amorphous Mg16.3Al16.7Ta4.5Si3.3O59.2
functional: an ML model of a learned potential
density ρ: 3.7 g/cc

amorphous AsSeS (atomic ratio As:Se:S = 26:6:68)
functional: an ML model of a learned potential
density ρ: 2.8 g/cc

non-crystalline S0.76Ga0.15As0.09
functional: an ML model of a learned potential
density ρ: 2.6 g/cc

amorphous Si37La31Al24Ta8 oxide
functional: an ML model of a learned potential
density ρ: 4.3 g/cc

amorphous Si–Y–O–N (28.6 at.% Si, 7.2 at.% Y, 56.5 at.% O and 7.7 at.% N)
functional: an ML model of a learned potential
density ρ: 2.9 g/cc

amorphous Si50Mg34Ti16 oxynitride with 25% N
functional: an ML model of a learned potential
density ρ: 2.9 g/cc

amorphous Si–Mg–O–N (29.8 at.% Si, 7 at.% Mg, 56.2 at.% O and 6.9 at.% N)
functional: an ML model of a learned potential
density ρ: 2.4 g/cc

amorphous AsTeSe (atomic ratio As:Te:Se = 15:17:68)
functional: an ML model of a learned potential
density ρ: 4.5 g/cc